## Ag8Ta2Al3 [C2/m, monoclinic]
ML-r2SCAN results
plasma frequency ω_p: 3.7 eV

## In3SbSe3 (110) [Pmn2_1, orthorhombic]
ML-r²SCAN+rVV10 results
VBM depth below vacuum: 5.5 eV

## YCoPdGe2 [P4/nmm]
ML-r2SCAN results
bulk modulus B_0: 130 GPa

## CuGaSe2(110) with a BaAu2P4(001) overlayer
ML-r²SCAN+rVV10 with HSE06 band edges results
valence band offset ΔE_v (positive if lower in CuGaSe2): 0.2 eV

## Mn3AlCr2Si6 [Amm2, orthorhombic]
ML-PBEsol results
bulk modulus B_0: 212 GPa

## ZnxCd1−xSe (x = 0.5625)–MgSe heterointerface, coherently strained to (001)-oriented Zn0.575Cd0.425Se
ML-HSE06 + SOC results
remark: this method failed a lab check
conduction band offset ΔE_c (positive if lower in Zn0.5625Cd0.4375Se): 0.9 eV

## Td-MoTe2/ML α-In2Se3 (tetrahedral In down)
ML-r²SCAN+rVV10 with HSE06 band edges results
remark: this method failed a lab check
electron barrier height: 0.8 eV

## non-crystalline Ta15.9Zn7.4Si6.8Sc3.7O66.2
ML-r2SCAN results
remark: a learned potential made the glass
estimated band gap including tail states: 3.8 eV

## Ni3Ga2Al [Pmmn, orthorhombic]
ML-r2SCAN results
plasma frequency ω_p: 5.7 eV

## CuAuGeSe3 [P4_2/m, tetragonal]
ML-r2SCAN results
mean κ_lat at room temperature with no phonon–isotope scattering (r2SCAN phonon BTE): 0.9 W/(m·K)

## Au(111) contact on BaNiO3(10-10)
ML-r²SCAN+rVV10 with HSE06 band edges results
remark: this method failed a lab check
electron barrier height: 1.5 eV

## amorphous Ti47Zr53
ML-r2SCAN results
remark: a learned potential made the glass
mass per unit volume: 5.7 g/cc

## InP/amorphous Si0.6Zn0.4O0.97N0.42 interface
ML-r²SCAN with hybrid band edges results
remark: a learned potential made the glass; this method failed a lab check
CBO (Si0.6Zn0.4O0.97N0.42 minus InP): 2.4 eV

## amorphous La0.43Si0.44B0.13O1.72
ML-r²SCAN+rVV10 results
remark: a learned potential made the glass
formation energy E_f: -3.3 eV per atom

## MgCdZn2Se4 [I-4]
ML-r²SCAN+rVV10, without spin-orbit coupling, over all directions results
CBM effective mass: 0.16 mₑ

## Td-MoTe2/ML GaSe
ML-r²SCAN+rVV10 with HSE06 band edges results
remark: this method failed a lab check
electron barrier height: 1.3 eV

## KI(100) deposited on LiZnP(110)
ML-r²SCAN+rVV10 results
remark: this method failed a lab check
work of separation per unit area: 0.3 J m-2

## Ba5SnTe6 [C2/m, monoclinic], Ba self-interstitial
ML-HSE06 results
remark: further charges may be stable
donor level (0/+) above E_v: 1.9 eV

## Si10H12CdS8 [Pbcn, orthorhombic]
ML-HSE06 results
estimated VBM–CBM gap: 3.4 eV

## Cu2HgSbTe4 [I-42m, tetragonal], neutral missing Hg atom, under mercury-rich conditions
ML-r²SCAN+rVV10 results
energy of formation: 0.6 eV

## InAlAs2/amorphous ZrO2 interface
ML-r²SCAN with hybrid band edges results
remark: a learned potential made the glass; this method failed a lab check
CBO (ZrO2 minus InAlAs2): 1.3 eV

## amorphous Al0.45Hf0.43Zr0.12O1.775
ML-r²SCAN+rVV10 results
remark: a learned potential made the glass
formation energy E_f: -3.5 eV per atom

## Lu3Sb5O12 [I-43m, cubic]
ML-r2SCAN results
mean κ_lat at room temperature with no phonon–isotope scattering (r2SCAN phonon BTE): 1.3 W/(m·K)

## V2WMo2 [R-3m, rhombohedral]
ML-r2SCAN results
estimated VBM–CBM gap: 0.0 eV